Surrogate-model predictions for known or invented materials (not calculations).

[ML-r²SCAN+rVV10] monoclinic C4H12LaN [P2_1/c]: electron band mass = 5.5 m0
[ML-r²SCAN+rVV10] Ir(111) on Ni2Si(210) (Co2Si structure) (remark: this method failed a lab check): interfacial cleavage energy = 4.50 J/m2
[ML-r²SCAN] trigonal K2BaCaNb2Te8 (01-11) [P-3m1]: surface energy σ = 0.18 J/m2
[ML-HSE06 + SOC] interface of AlAsP (P content 93.75%) with Si, (001) orientation, at the in-plane lattice constant of Al0.4375Ga0.5625P (remark: this method failed a lab check): E_v(AlAs0.0625P0.9375) - E_v(Si) = -0.73 eV
[ML-r²SCAN] melt-quenched amorphous Si0.58Mg0.33Y0.09O1.506N0.079 (remark: a learned potential made the glass): formation energy per atom = -2.90 eV per atom
[ML-r²SCAN] monoclinic CrVF8 (chromium vanadium fluoride) [P2_1], temp. 300 K: isotope-pure lattice thermal conductivity (LTC) = 2.42 W/m-K
[ML-r²SCAN+U] trigonal MgInPuO6 (magnesium indium plutonium oxide) [P-31c]: hole mass = 3.5 m0
[ML-r²SCAN+rVV10] monoclinic Li8In9IrPt3Au3 [Cm]: estimated band-gap energy = 0.00 eV